compound	method	VBM of the film relative to the substrate [eV]
P-4m2 Ga2AsP(001) [zincblende (100)] on Pca21 HfO2(100)	ML-r2SCAN+rVV10 with HSE06 band edges	4.04